Estimates for ideal, clean interfaces

Task: estimate the ML-predicted r2SCAN+rVV10 result for tetragonal BaTiO3(110) covered by fcc Ag(100) (remark: this method failed a lab check: work of separation).
Answer: separation work 0.79 J/m^2

Task: estimate the ML-predicted r2SCAN+rVV10 result for rock-salt MgO(100) covered by cubic YNiBi(100).
Answer: separation work 0.8 J/m^2

Task: estimate the ML-predicted r2SCAN+rVV10 result for orthorhombic RuP2(010) covered by monoclinic HfZrO4(10-2) [ferroelectric hafnia (210)].
Answer: separation work 1.23 J/m^2

Q: What does ML-predicted r2SCAN+rVV10 give for tetragonal Ti5Si4(001) covered by cubic Ca(110)?
A: The separation work is 2.1 J/m^2.

Task: estimate the ML-predicted r2SCAN+rVV10 result for rhombohedral ZnSnF6(01-12) covered by rhombohedral ZnPtF6(01-12).
Answer: separation work 1.04 J/m^2

Task: estimate the ML-predicted r2SCAN+rVV10 result for trigonal MgI2(0001) covered by hexagonal WN(0001) (remark: this method failed a lab check: work of separation).
Answer: separation work 0.5 J/m^2

Task: estimate the ML-predicted r2SCAN+rVV10 result for trigonal La2O3(0001) covered by zircon-type CaCrO4(110).
Answer: separation work 0.63 J/m^2

Q: What does ML-predicted r2SCAN+rVV10 give for P-4m2 Ga2AsP(100) [zincblende (110)] on C2/m Sb2AsS2(20-1)?
A: The separation work is 0.41 J/m^2.

Q: What does ML-predicted r2SCAN+rVV10 give for rhombohedral RbErO2(0001) covered by L12 CuAu3(100) (remark: this method failed a lab check: work of separation)?
A: The separation work is 0.48 J/m^2.

Task: estimate the ML-predicted r2SCAN+rVV10 result for trigonal Sm2O2Se(01-11) covered by L12 VIr3(110) (remark: this method failed a lab check: work of separation).
Answer: separation work 1.97 J/m^2

Q: What does ML-predicted r2SCAN+rVV10 give for cubic SnTe(100) covered by monoclinic SrBi2O4(100)?
A: The separation work is 0.31 J/m^2.

Task: estimate the ML-predicted r2SCAN+rVV10 result for Pm-3m TbHg(111) on R-3m RbLaO2(10-14) (remark: this method failed a lab check: work of separation).
Answer: separation work 0.98 J/m^2

Q: What does ML-predicted r2SCAN+rVV10 give for loellingite FeAs2(010) covered by oP10-CrB4(001) (remark: this method failed a lab check: work of separation)?
A: The separation work is 2.56 J/m^2.

Task: estimate the ML-predicted r2SCAN+rVV10 result for Pmc21 AlGaN2(010) [wurtzite (10-10)] on I4/mmm CsAuCl3(112).
Answer: separation work 0.49 J/m^2

Task: estimate the ML-predicted r2SCAN+rVV10 result for rock-salt CdO(100) covered by orthorhombic SrBi2Ta2O9(100).
Answer: separation work 1.54 J/m^2

Task: estimate the ML-predicted r2SCAN+rVV10 result for CuZn(110)/C-terminated antiperovskite-type Ti3AlC(111) (remark: this method has passed no lab check, and failed one on pairs that react).
Answer: ideal work of separation (W_sep) 3.05 J/m^2

Q: What does ML-predicted r2SCAN+rVV10 give for tetragonal Cu2ZnGeSe4(101) covered by rhombohedral CuRhO2(10-14)?
A: The separation work is 1.08 J/m^2.

Q: What does ML-predicted r2SCAN+rVV10 give for Pmmn Cu3Sn(021) on I4/mmm MoSi2(101)?
A: The separation work is 2.62 J/m^2.

Task: estimate the ML-predicted r2SCAN+rVV10 result for cubic RbI(110) covered by B27-TiB(101) (remark: this method failed a lab check: work of separation).
Answer: separation work 1.02 J/m^2

Q: What does ML-predicted r2SCAN+rVV10 give for cubic LuS(100) covered by cubic ThN(100)?
A: The separation work is 2.32 J/m^2.

Q: What does ML-predicted r2SCAN+rVV10 give for half-Heusler VFeSb(110) covered by β-YSF(10-10)?
A: The separation work is 1.47 J/m^2.

Q: What does ML-predicted r2SCAN+rVV10 give for zircon-type HfSiO4(100) covered by orthorhombic ScGe(010) (remark: this method failed a lab check: work of separation)?
A: The separation work is 1.01 J/m^2.

Q: What does ML-predicted r2SCAN+rVV10 give for Fd-3m NdMg2(110) on I-42m Cu2ZnGeSe4(101) (remark: this method failed a lab check: work of separation)?
A: The separation work is 2.3 J/m^2.

Q: What does ML-predicted r2SCAN+rVV10 give for orthorhombic Cd2GeAs4(001) covered by AuCu3-type TmIn3(100) (remark: this method failed a lab check: work of separation)?
A: The separation work is 1.28 J/m^2.

Q: What does ML-predicted r2SCAN+rVV10 give for hexagonal SrIn2P2(0001) covered by β-W(111) (remark: this method failed a lab check: work of separation)?
A: The separation work is 3.52 J/m^2.

Q: What does ML-predicted r2SCAN+rVV10 give for bcc Li(111) covered by cubic Ir(111)?
A: The separation work is 3.51 J/m^2.

Task: estimate the ML-predicted r2SCAN+rVV10 result for hexagonal YB2(10-10) covered by body-centered tetragonal In(001).
Answer: separation work 2.42 J/m^2

Q: What does ML-predicted r2SCAN+rVV10 give for Sc(0001)/thortveitite-type Y2Si2O7(111) (remark: this method failed a lab check: a work of adhesion's change between two substrates)?
A: The ideal work of separation (W_sep) is 1.7 J/m^2.

Task: estimate the ML-predicted r2SCAN+rVV10 result for I4/mmm NbGa3(001) on P63/m Si3N4(10-10) (remark: this method failed a lab check: work of separation).
Answer: separation work 2.18 J/m^2

Task: estimate the ML-predicted r2SCAN+rVV10 result for cubic SrHg(111) covered by hexagonal V2AlC(0001).
Answer: separation work 2.34 J/m^2

Q: What does ML-predicted r2SCAN+rVV10 give for TaN(11-20) [P-62m] covered by bcc Mo(100)?
A: The separation work is 3.91 J/m^2.

Q: What does ML-predicted r2SCAN+rVV10 give for 1:2 ordered perovskite Ba3MgNb2O9(0001) covered by perovskite SrBiO3(011)?
A: The separation work is 2 J/m^2.